| formula | symmetry | system | method | remark | result |
|---|---|---|---|---|---|
| Cd3V2O8 | P21/c | - | ML-DFT-r2SCAN | - | E_f -2.1 eV atom⁻¹ |
| Zn₂Ga₃GeMoO₁₀ | R3m | - | ML-r2SCAN+U and HSE06 | - | low-frequency dielectric constant 11 |
| Y-Mg compound Y₃Mg₁₁ | Immm | - | ML-DFT-r2SCAN | - | E_f 0.0 eV atom⁻¹ |
| amorphous Co88Bi7Ti5 oxide | - | - | ML-r2SCAN with HSE06's shift | a learned potential made the glass; this method failed a lab check | predicted Tauc bandgap Eg 3.7 eV |
| silver aluminum oxide AgAlO₂ | R3̄m | substitutional S on the O site | ML-r2SCAN with HSE06 band edges | further charges may be stable | (+/0) donor level above the valence band 0.3 eV |
| Sr-Bi-Mn-Mg compound SrBiMn₂Mg₆ | I4mm | - | ML-DFT-HSE06 | - | predicted energy band gap 0.0 eV |
| interface between FePt and AlGaN₂(0001) | - | - | ML-r2SCAN with HSE06 band edges | this method failed a lab check | n-type barrier height 2.3 eV |
| holmium zinc sulfide Ho₂ZnS₄ | Fd3̄m | - | ML-DFT-r2SCAN | - | incompressibility 74 GPa |
| calcium beryllium fluoride Ca₃Be₇F₂₀ | P2/m | (1 1 1) surface plane | ML-DFT-r2SCAN | - | ionization potential 9.1 eV |
| Ba₄Ra₄NiRhO₁₂ | P1̄ | - | ML-r2SCAN+U | - | incompressibility 77 GPa |
| Pt₂Si₃(0001) on a ZnGeAs₂(110) substrate | - | - | ML-r2SCAN+rVV10 | this method failed a lab check | ideal work of separation (W_sep) 1.6 J/m² |
| nickel zinc vanadium oxide NiZnV₂O₇ | C2 | - | ML-r2SCAN and HSE06 | - | low-frequency dielectric constant 11 |